Values estimated by a neural network for possibly hypothetical materials (not simulated directly).

rhombohedral CaYIn₄O₈ (space group R3m, rhombohedral), (112̄0) face; ML-DFT-r2SCAN; work function Φ: 3.58 eV
orthorhombic Y₂CuGe₆ (space group Amm2, orthorhombic), (013) face; ML-DFT-r2SCAN; work function Φ: 4.05 eV